Estimates, from a fitted model

Summary
Ca<sub>0.9</sub>Eu<sub>0.1</sub>SeO<sub>4</sub>
ML-estimated linear thermal expansion coefficient: 11 10⁻⁶/K
IIRC the ML-estimated linear thermal expansion coefficient of KGdPt<sub>3</sub>W<sub>2</sub>O<sub>14</sub> is around 10.9 10⁻⁶ K⁻¹.
The ML-estimated thermal expansion coefficient α of Tb<sub>2</sub>GeO<sub>5</sub>, for what it's worth, is -0.6 ppm/K.
As a reference point, CsEuSb<sub>4</sub>O<sub>12</sub> has an ML-estimated linear thermal expansion coefficient of 9.3 ×10⁻⁶ K⁻¹.